crystal & symmetry & theory & elastic shear modulus [GPa] \\
\hline
Ga16BiAs15 & P-4m2 & ML-r2SCAN meta-GGA & 45.1 \\